# Machine-learning estimates (not calculations)

We ran ML-r2SCAN on rhombohedral CaScAu<sub>4</sub>Ir<sub>2</sub> intermetallic [R-3m] and found that its ρλ along the most favorable axis is 14 ×10⁻¹⁶ Ω m².
When Os2Y4Ti3O2 [I4/mmm] is calculated with ML-r2SCAN, the ρλ along the most favorable axis is 24 ×10⁻¹⁶ Ω m².
We ran ML-r2SCAN on monoclinic Zn<sub>4</sub>NiPt<sub>5</sub> intermetallic [P2/m] and found that its ρλ along the most favorable axis is 10 ×10⁻¹⁶ Ω m².
We ran ML-r2SCAN on hexagonal Ac<sub>10</sub>Ag<sub>3</sub>Ge<sub>5</sub>O<sub>8</sub>Te<sub>8</sub> [P6<sub>3</sub>22] and found that its ρλ along the most favorable axis is 59 ×10⁻¹⁶ Ω m².
We ran ML-r2SCAN on tetragonal Sc<sub>4</sub>Pd<sub>5</sub>Ga intermetallic [P4/mmm] and found that its ρλ along the most favorable axis is 9 ×10⁻¹⁶ Ω m².
When Mg5RhCu6 [Immm] is calculated with ML-r2SCAN, the ρλ along the most favorable axis is 11 ×10⁻¹⁶ Ω m².
We ran ML-r2SCAN on tetragonal RuRhPt<sub>2</sub> intermetallic [P4mm] and found that its ρλ along the most favorable axis is 5.0 ×10⁻¹⁶ Ω m².
When HfInCu [Cmcm] is calculated with ML-r2SCAN, the ρλ along the most favorable axis is 13 ×10⁻¹⁶ Ω m².
We ran ML-r2SCAN on orthorhombic nickel platinum silicide (NiPt<sub>2</sub>Si<sub>6</sub>) [Immm] and found that its ρλ along the most favorable axis is 15 ×10⁻¹⁶ Ω m².
When monoclinic NiIrCu intermetallic [C2/m] is calculated with ML-r2SCAN, the ρλ along the most favorable axis is 8 ×10⁻¹⁶ Ω m².
We ran ML-r2SCAN on tetragonal B<sub>3</sub>Ga<sub>4</sub>La<sub>2</sub>Ni [P-4m2] and found that its ρλ along the most favorable axis is 16 ×10⁻¹⁶ Ω m².
We ran ML-r2SCAN on orthorhombic La<sub>2</sub>YMg<sub>12</sub>Fe<sub>3</sub> intermetallic [Pmma] and found that its ρλ along the most favorable axis is 22 ×10⁻¹⁶ Ω m².
We ran ML-r2SCAN on monoclinic Sr<sub>2</sub>Pd<sub>6</sub>GaBi intermetallic [C2/m] and found that its ρλ along the most favorable axis is 21 ×10⁻¹⁶ Ω m².
When LaPt4B2 [Cm] is calculated with ML-r2SCAN, the ρλ along the most favorable axis is 15 ×10⁻¹⁶ Ω m².
When orthorhombic Ca<sub>8</sub>ZnInPt<sub>2</sub> intermetallic [Cmmm] is calculated with ML-r2SCAN, the ρλ along the most favorable axis is 25 ×10⁻¹⁶ Ω m².
We ran ML-r2SCAN on Sc2Pd4GaSn [R-3m] and found that its ρλ along the most favorable axis is 13 ×10⁻¹⁶ Ω m².